All results below come from a machine-learned surrogate that estimates what the named method would give; none is a calculation or measurement. Some random noise has been added.

In this work, the pair binding energy (energy cost of separating the pair) for neutral defects for a substitutional Ca dopant adjacent to Ag in an interstitial position in Si-I at the surrogate HSE06 hybrid DFT level is 2.7 eV.
[surrogate HSE06 hybrid DFT] The pair binding energy for neutral pair from neutral constituents (positive = bound) for the indium-tungsten pair (In_Ge–W_Ge) in zinc-blende SiGe (modeled as an ordered alloy) is 0.9 eV.
For the interstitial-to-cluster binding energy for the complex formed when a single Ag interstitial joins a vacancy with four As on neighbouring lattice sites in diamond-cubic Ge (Fd-3m) (remark: all defects neutral), the surrogate HSE06 hybrid DFT value is 2.59 eV.
Using surrogate r2SCAN meta-GGA, we find that the impurity-modified work of separation for Ta₃N₅(110) (pseudobrookite type) covered first with Cr at a dose of 6.2e14 cm^-2 and then with Ag(111) (remark: not checked against measurements) is about 1.4 J/m^2.
Using surrogate r²SCAN+rVV10, we find that the relaxed interfacial work of separation for a film of Mo(110) on NbB(111) (CrB type) with S at 9.7 atoms per nm² at the interface (remark: this method has passed no lab check, and failed one on pairs that react) is about 1.80 J/m^2.
If surrogate HSE06 hybrid DFT is used for the hydrogen-bismuth pair (H_i–Bi_N) in hexagonal boron nitride, the resulting binding energy (positive if they attract) (between neutral defects) is 1.4 eV.
Method: surrogate HSE06 hybrid DFT; property: association energy (neutral defects, isolated defects minus complex); structure: Nb on the Si site next to Ge on the Si site in zircon-type ZrSiO4; value: about 0.58 eV.
Next is the Na_i defect trapped by a vacant site bordered by four N in substitutional positions in Si-I (remark: all defects neutral), where surrogate HSE06 hybrid DFT puts the binding energy of the added interstitial at 3.52 eV.
For interstitial Au next to interstitial Li in CaF2 (Fm-3m), we find the surrogate HSE06 hybrid DFT association energy (neutral pair from neutral constituents, isolated defects minus complex) to be 4.63 eV.
